# Predictions of a model fitted to DFT for possibly hypothetical materials

Formula & Symmetry & Functional & Effective mass of electrons [m_0] \\
\hline
Cs$_2$Li$_2$ZrSe$_4$ & No. 12 & ML-DFT (r2SCAN) & 0.6 \\
TiC$_2$O$_4$·2H$_2$O & No. 15 & ML-r2SCAN+U+rVV10 & 4 \\
Ag$_2$SnCl$_6$ & No. 148 & ML-r2SCAN+rVV10 & 0.6 \\
NaNiAlF$_6$ & No. 163 & ML-DFT (r2SCAN) & 45 \\
SrCaHf$_2$O$_6$ & No. 44 & ML-r2SCAN+U & 0.7 \\
CaZn$_2$F$_6$ & No. 12 & ML-DFT (r2SCAN) & 0.6 \\
Na₂Mn₂MoOsO₁₂ & P1̄ & ML-DFT (r2SCAN) & 5 \\
BaAl4Te7 & Pmn21 & ML-r2SCAN+rVV10 & 0.5 \\